Estimates, from a fitted model

# ML-estimated Debye temperature [kelvin]; ML-estimated α_L [10⁻⁶/K]; ML-estimated thermal conductivity [W/m·K]
Ca2MnZn2As2O2 270, 15.8, 2.28
ZnV2Se4 270, 10.7, 2.49
Ge4Zn4I11 140, 21.4, 0.72
CeAl4 370, 14.1, 21.9
CaSi2(InO4)2 480, 7.3, 2.63
Al1.01Ag0.0742Co0.4208Ni0.495 500, 12.5, 33.1
CdPtH3 (space group Pm-3m) 220, 19.0, 24.5
BaTe3S8 (space group C2/c) 180, 19.5, 0.88